Learned estimates of DFT results (not calculations).

Formula, Space group, Case, Functional, Remark, Result
SrPb5, P4/mmm, (001) surface, ML-r2SCAN, -, work function Φ 3.5 eV
CdW on amorphous HfO2, -, -, ML-r2SCAN, a learned potential made the glass; this method failed a lab check, WF_eff 3.8 eV
La5PS4, No. 139, -, ML-r2SCAN+rVV10, -, predicted bandgap 0.0 eV
a-Al0.69Mg0.13Si0.09Ti0.09O1.525, -, -, ML-r2SCAN, a learned potential made the glass, energy of formation -3.1 eV atom⁻¹
Ta2NbB6, P6/mmm, (0001) surface, ML-r2SCAN, -, specific surface energy 2.6 J/m^2
La3In on 6H-SiC(0001), -, -, ML-r2SCAN, -, areal energy density of the interface 1.1 J/m^2
Mg2Mo, No. 141, -, ML-r2SCAN, -, formation energy 0.2 eV atom⁻¹
ZnS, No. 186, "O-for-S substitution, defect formation energy minimized over growth conditions", ML-r2SCAN with HSE06 band edges, further charges may be stable, formation energy ΔEf with the Fermi level at the center of the bandgap 0.6 eV
Rb2MoS4, C2/m, (40-1) surface, ML-r2SCAN+rVV10, -, specific surface energy 0.2 J/m^2
HfB2(0001) deposited on Ca3SiO(110), -, -, ML-r2SCAN+rVV10, this method failed a lab check, work of separation per unit area 2.7 J/m^2
ZnInAlO4, No. 63, -, ML-r2SCAN, -, electron band mass 0.3 mₑ
In7Ga4, P-6m2, (11-22) surface, ML-RPBE, -, adsorption energy of atomic carbon at the GGA-RPBE level 3.9 eV